Values estimated by a neural network for possibly hypothetical materials.

1. Ta3Zn2GeRu3Rh3 [Pmm2]: ML-r²SCAN solar-weighted absorptance of an optically thick sample 46.7 %
2. Rb3TeSe2O9 [Pnma]: ML-r2SCAN+U and HSE06 reflectance in the transparent region below the gap 0.0640
3. NiIrSbF6 [P4_2nm]: ML-r2SCAN+U hole eff. mass (c direction) 7.0 m₀
4. KY2CuSe4 [Cmcm]: ML-HSE06 index of refraction (n) 2.46
5. strontium lanthanum silver fluoride (Sr2LaAgF8) [I4/mmm], 300 K: ML-r²SCAN Cv-weighted anharmonic phonon linewidth as % of frequency 4.42
6. yttrium tantalate [I4_1md]: ML-r²SCAN energy separation between the two lowest conduction bands 0.12 eV
7. Nd2ZnRuO6 [P21/c]: ML-r²SCAN widest gap in the phonon density of states 15 cm-1
8. yttrium magnesium ruthenium oxide (Y2MgRuO6) [P2_1/c]: ML-r²SCAN vibrational Helmholtz energy A_vib at 100 K 63.7 meV atom⁻¹
9. cesium calcium bromide (Cs2Ca3Br8) [C2/m]: ML-r²SCAN bandgap (r2SCAN, SOC not included) 5.25 eV
10. Mg4Co4Cu4PtRh3 [P3m1]: ML-r²SCAN ε″ (interband, 3 eV) 11.5
11. intermetallic Y3In2Al2 [P-1]: ML-r²SCAN total density of states (TDOS) at EF 0.61 per eV per atom
12. intermetallic BaSr3Mg [Pm-3m]: ML-r²SCAN ε″ (interband, 1 eV) 24.6